Estimates, from a fitted model

# ML-estimated enthalpy of formation from the elements [eV/atom]; ML-estimated Debye temperature [K]
NaLu3F10, -4.17, 350
lead bromide (PbBr), -0.69, 110
Bi2Se1.46Te1.54, -0.22, 170
NiMoZr2 intermetallic, -0.28, 260
rubidium indium bismuth sulfide (Rb9In7Bi2S18), -1.04, 190
BeSeO4, -1.54, 400
IrAs2.8908Mg0.0292, -0.50, 340
potassium copper oxide (KCuO3), -0.85, 270
strontium samarium bromide (Sr3Sm2Br12), -2.36, 170
LaHf3, -0.02, 200
Sn3Rh intermetallic, -0.36, 260
barium copper oxide (BaCuO2) (Cmcm), -1.87, 310
molybdenum phosphide (Mo2P), -0.45, 440
magnesium niobium lead oxide (Mg0.4Nb1.6Pb1.83O6.39), -2.33, 320
MgGaO(SmO3), -3.09, 530
Zn21Ni8 intermetallic, -0.22, 360
In2P, -0.19, 210
BO2, -1.97, 370
Na4AlH7, -0.27, 510
SmMn2ClO8, -1.88, 370
Li4SO5, -2.25, 560
Li3YTeO6, -2.41, 510
ZrAl3Te2, -0.62, 270
K2H2SeO5, -1.42, 270